AsGaO<sub>3</sub> (#2) was studied in ML-DFT-r2SCAN, where its vibrational Helmholtz free energy at 50 K equals 69.4 meV atom⁻¹. BGeP (#4) was studied in ML-r²SCAN+rVV10, where its vibrational Helmholtz free energy at 50 K equals 74.8 meV atom⁻¹. Within ML-DFT-r2SCAN, Ag<sub>8</sub>S<sub>7</sub>Sb (#166) is found to have a vibrational Helmholtz free energy at 50 K of 23.8 meV atom⁻¹. Within ML-DFT-r2SCAN, CCaFO<sub>3</sub>Rb (#189) is found to have a vibrational Helmholtz free energy at 50 K of 78.4 meV atom⁻¹. Within ML-DFT-r2SCAN, Sm2O3 (Ia-3) is found to have a vibrational Helmholtz free energy at 50 K of 54.0 meV atom⁻¹. Within ML-r²SCAN+U, Ca<sub>2</sub>O<sub>4</sub>Te (#61) is found to have a vibrational Helmholtz free energy at 50 K of 57.0 meV atom⁻¹. C<sub>2</sub>FeO<sub>6</sub>Zn (#2) was studied in ML-r²SCAN+U, where its vibrational Helmholtz free energy at 50 K equals 104.5 meV atom⁻¹. Within ML-DFT-r2SCAN, YFe4Al8 (I4/mmm) is found to have a vibrational Helmholtz free energy at 50 K of 46.3 meV atom⁻¹. Within ML-r²SCAN+U, NiO<sub>10</sub>P<sub>2</sub>Sn<sub>2</sub> (#14) is found to have a vibrational Helmholtz free energy at 50 K of 87.5 meV atom⁻¹. Within ML-DFT-r2SCAN, FeNiAl12 (Amm2) is found to have a vibrational Helmholtz free energy at 50 K of 45.9 meV atom⁻¹. Within ML-DFT-r2SCAN, monoclinic Ca2PrSbO6 (P21/c) is found to have a vibrational Helmholtz free energy at 50 K of 59.7 meV atom⁻¹. CsGaSTe (#9) was studied in ML-DFT-r2SCAN, where its vibrational Helmholtz free energy at 50 K equals 23.0 meV atom⁻¹. Au<sub>4</sub>F<sub>16</sub>RaSr (#2) was studied in ML-DFT-r2SCAN, where its vibrational Helmholtz free energy at 50 K equals 47.9 meV atom⁻¹. Within ML-DFT-r2SCAN, Ge<sub>3</sub>HfV<sub>5</sub> (#193) is found to have a vibrational Helmholtz free energy at 50 K of 38.6 meV atom⁻¹. Within ML-r²SCAN+rVV10, F<sub>12</sub>GeS<sub>2</sub> (#58) is found to have a vibrational Helmholtz free energy at 50 K of 64.4 meV atom⁻¹. Within ML-r²SCAN+U, FeGe<sub>2</sub>MgO<sub>6</sub> (#14) is found to have a vibrational Helmholtz free energy at 50 K of 73.9 meV atom⁻¹. Within ML-r²SCAN+rVV10, Nb<sub>2</sub>O<sub>8</sub>TiZn (#115) is found to have a vibrational Helmholtz free energy at 50 K of 69.2 meV atom⁻¹. Within ML-r²SCAN+rVV10, PtSSe (#12) is found to have a vibrational Helmholtz free energy at 50 K of 38.5 meV atom⁻¹. AgBaBi (#194) was studied in ML-r²SCAN+rVV10, where its vibrational Helmholtz free energy at 50 K equals 12.5 meV atom⁻¹. Within ML-DFT-r2SCAN, AgCoS<sub>4</sub>Ti (#74) is found to have a vibrational Helmholtz free energy at 50 K of 42.3 meV atom⁻¹. Al<sub>6</sub>Ga<sub>3</sub>Ru<sub>2</sub>Zn (#156) was studied in ML-DFT-r2SCAN, where its vibrational Helmholtz free energy at 50 K equals 38.7 meV atom⁻¹. Within ML-r²SCAN+rVV10, AsS<sub>2</sub>W (#143) is found to have a vibrational Helmholtz free energy at 50 K of 44.7 meV atom⁻¹. Within ML-DFT-r2SCAN, N<sub>2</sub>Sn<sub>3</sub>Sr<sub>9</sub> (#164) is found to have a vibrational Helmholtz free energy at 50 K of 22.9 meV atom⁻¹. Zn2In2Ga2TeSe6S (P-1) was studied in ML-r²SCAN+rVV10, where its vibrational Helmholtz free energy at 50 K equals 27.2 meV atom⁻¹. Within ML-r²SCAN+U, Cu2MgLaO4 (P-3m1) is found to have a vibrational Helmholtz free energy at 50 K of 54.4 meV atom⁻¹. C<sub>8</sub>H<sub>8</sub>Cl<sub>2</sub>CoBr<sub>4</sub> (#98) was studied in ML-r²SCAN+rVV10, where its vibrational Helmholtz free energy at 50 K equals 169.6 meV atom⁻¹. BaAgCl4 (I4/mcm) was studied in ML-DFT-r2SCAN, where its vibrational Helmholtz free energy at 50 K equals 23.0 meV atom⁻¹. Within ML-DFT-r2SCAN, B<sub>3</sub>W<sub>4</sub> (#62) is found to have a vibrational Helmholtz free energy at 50 K of 60.8 meV atom⁻¹. Na<sub>5</sub>O<sub>6</sub>Re (#12) was studied in ML-DFT-r2SCAN, where its vibrational Helmholtz free energy at 50 K equals 60.7 meV atom⁻¹. Within ML-DFT-r2SCAN, IrO<sub>6</sub>TeZn (#163) is found to have a vibrational Helmholtz free energy at 50 K of 69.6 meV atom⁻¹. NiO<sub>8</sub>Sr<sub>4</sub>Ta (#65) was studied in ML-r²SCAN+U, where its vibrational Helmholtz free energy at 50 K equals 54.2 meV atom⁻¹.